{"formula": "rhombohedral Rb3Sn2As3O10", "sg": "No. 160", "xc": "ML-r2SCAN+rVV10", "electron effective mass [m_e]": 0.63}
{"formula": "tetragonal ThOs2P2(105) slab", "sg": "No. 139", "xc": "ML-r2SCAN+rVV10", "surface energy [J/m2]": 1.71}
{"formula": "rhombohedral SrBr2", "sg": "No. 166", "case": "diffusion of interstitial Sr, ion charge: 2, path: the easiest", "xc": "ML-r2SCAN+U+rVV10 on a learned potential's paths", "migration barrier [eV]": 1.00}
{"formula": "pseudobrookite-structured Ta3N5(011)–Ru(0001) interface", "xc": "ML-r2SCAN+rVV10 with HSE06 band edges", "electron barrier [eV]": 0.35}